Properties predicted by machine learning for possibly hypothetical materials:

Crystal & Space group & Functional & ΔE$_{f}$ [eV atom⁻¹] \\
\hline
AgCa$_{3}$NaBr$_{6}$Cl$_{2}$ & R$\bar{3}$m, rhombohedral & ML-r2SCAN+rVV10 & -2.07 \\
La6Ta3AsSe2S16 & R-3 & ML-r2SCAN+rVV10 & -1.74 \\